formula & space group & method & RMS Fermi velocity [×10⁵ m/s] \\
\hline
Ba$_{4}$SrIn$_{6}$ & P-6m2 & ML-r2SCAN & 3.2 \\
Nd$_{2}$Al$_{8}$Co$_{3}$Cu$_{4}$Au$_{3}$ & Pmm2 & ML-r2SCAN & 3.9 \\